1. Ga2Ag2S3Se (C2): ML-r²SCAN+rVV10 and r²SCAN polaronic electron mass 0.172 m_0
2. W5Li5K3Cs2O20 (P21/m): ML-DFT-r2SCAN polaronic electron mass 11.6 m_0
3. Al7Te10 (R32): ML-r²SCAN+rVV10 and r²SCAN polaronic electron mass 1.18 m_0
4. DyTlP2Se6 (P21): ML-r²SCAN+rVV10 and r²SCAN polaronic electron mass 1.25 m_0